- Sc2Cu2Sn2Te3Se3 (P-1), (100) surface, from the bulk band edges: ML-HSE06 E_vac − E_VBM 4.77 eV
- RbB2F7 (P1), (111) surface, from the bulk band edges: ML-HSE06 E_vac − E_VBM 10.95 eV
- C6H8InBr2N4 (C2/c), (010)-oriented surface, from the bulk band edges: ML-r2SCAN+rVV10 E_vac − E_VBM 6.42 eV
- LiTeO2Br (P2_1/m), (10-1)-oriented surface, from the bulk band edges: ML-r²SCAN E_vac − E_VBM 6.56 eV